These calculated values have been blurred a little, so none is exact.

Checked the approximate r2SCAN binding energy of the solute-vacancy pair (positive when bound) for Ti migration by the vacancy mechanism in Ta (Im-3m, bcc, on Ta's site, paired with a vacancy of Ta) and got about 0.2 eV.
Approximate r2SCAN puts the binding energy of the solute-vacancy pair (positive when bound) for vacancy-assisted diffusion of substitutional Zr on Al sites in fcc aluminum at about 0.16 eV.
Applied to vacancy-assisted diffusion of substitutional Ti on Pt sites in fcc platinum (remark: The lowest form has the vacancy as far from the guest as the definition allows, so they may repel, and be kept together only by the definition), approximate r2SCAN gives the binding energy of the solute-vacancy pair (positive when bound) as 0.0 eV.
If approximate r2SCAN is used for vacancy-assisted diffusion of substitutional Ti on Rh sites in fcc rhodium, the resulting binding energy of the solute-vacancy pair (positive when bound) is -0.08 eV.
Approximate r2SCAN puts the binding energy of the solute-vacancy pair (positive when bound) for vacancy-assisted diffusion of substitutional Pt on W sites in bcc tungsten at about 0.90 eV.
For a system consisting of vacancy-assisted diffusion of substitutional Re on W sites in bcc tungsten (remark: The final single points moved r2SCAN's barrier by +0.27 eV, so it depends on the k-points, or on which electronic state a run finds), the approximate r2SCAN binding energy of the solute-vacancy pair (positive when bound) is 0.13 eV.
Estimated binding energy of the solute-vacancy pair (positive when bound) for vacancy-assisted diffusion of substitutional Cu on W sites in bcc tungsten (approximate r2SCAN): 0.3 eV.
Question: For vacancy-assisted diffusion of substitutional Cr on Mo sites in bcc molybdenum, what is the binding energy of the solute-vacancy pair (positive when bound) in approximate r2SCAN? Answer: 0.1 eV.
For reference, the approximate r2SCAN binding energy of the solute-vacancy pair (positive when bound) for vacancy-assisted diffusion of substitutional Cu on Au sites in fcc gold is 0.0 eV.
Applied to vacancy-assisted diffusion of substitutional Si on Cu sites in fcc copper, approximate r2SCAN gives the binding energy of the solute-vacancy pair (positive when bound) as about 0.17 eV.
Turning to vacancy-assisted diffusion of substitutional Sn on W sites in bcc tungsten, the approximate r2SCAN binding energy of the solute-vacancy pair (positive when bound) amounts to 0.9 eV.
Q: What is the approximate r2SCAN binding energy of the solute-vacancy pair (positive when bound) for vacancy-assisted diffusion of substitutional Cu on Ag sites in fcc silver? A: about 0.06 eV.
Our approximate r2SCAN estimate of the binding energy of the solute-vacancy pair (positive when bound) for vacancy-assisted diffusion of substitutional In on Rh sites in fcc rhodium is about 0.3 eV.
When vacancy-assisted diffusion of substitutional Mo on Rh sites in fcc rhodium is treated with approximate r2SCAN, the binding energy of the solute-vacancy pair (positive when bound) is about -0.05 eV.
[approximate r2SCAN] The binding energy of the solute-vacancy pair (positive when bound) for vacancy-assisted diffusion of substitutional Au on Ir sites in fcc iridium is about 0.2 eV.
Our approximate r2SCAN estimate of the binding energy of the solute-vacancy pair (positive when bound) for vacancy-assisted diffusion of substitutional Zn on Ir sites in fcc iridium is 0.0 eV.
